Within ML-r²SCAN, YScAg in P-62m is found to have a resistivity at 300 K of 115 μΩ cm.